Properties predicted by machine learning (not simulated directly):

We ran ML-DFT-r2SCAN on BaPt on amorphous HfO2 with 4.5 O/nm² between them (remark: a learned potential made the glass) and found that its work of adhesion Wad for rigid separation is 2.6 J m⁻².

When a-HfO2 with a Pt3Re metal gate, with 4.5 interfacial O atoms per nm² is calculated with ML-DFT-r2SCAN (remark: a learned potential made the glass), the work of adhesion Wad for rigid separation is 2.5 J m⁻².

We ran ML-DFT-r2SCAN on a-Al2O3 with a Co3Sr metal gate (remark: a learned potential made the glass) and found that its work of adhesion Wad for rigid separation is 1.8 J m⁻².

We ran ML-DFT-r2SCAN on a-HfO2 with a GaOs metal gate, with 7 interfacial O atoms per nm² (remark: a learned potential made the glass) and found that its work of adhesion Wad for rigid separation is 2.6 J m⁻².